Surrogate-model predictions

Task: estimate the ML-r2SCAN+rVV10 result for the MgTe2O5(010) (Pbcn)/CaMg2Bi2(10-11) (P-3m1) interface.
Answer: work of separation W_sep 0.77 J/m²

Task: estimate the ML-r2SCAN+rVV10 result for the Ni3P(100) (I-4)/TiPtSn(100) (F-43m) interface (remark: this method failed a lab check: work of separation).
Answer: work of separation W_sep 3.14 J/m²

Task: estimate the ML-r2SCAN+rVV10 result for Cmcm TiSi2(010) on C2/m Ni3Sn4(100).
Answer: work of separation W_sep 3.05 J/m²

Q: What does ML-r2SCAN+rVV10 give for La(111) on ScB2(10−11) (aluminium diboride structure) (remark: this method has passed no lab check, and failed one on pairs that react)?
A: The work of separation W_sep is 2.37 J/m².